Machine-learning estimates, not calculations

[ML-estimated HSE06 hybrid DFT] monoclinic HfO2 in P21/c, Te on O's site next to interstitial Be (remark: shallow levels aren't counted): transition level below conduction band (0/-2) = 0.29 eV